ML estimates for known or invented materials (not simulated directly)

[ML-r²SCAN] CaMgSc3As2Pt15 in Pnnm, #58: hyperbolic bandwidth = 0.000 eV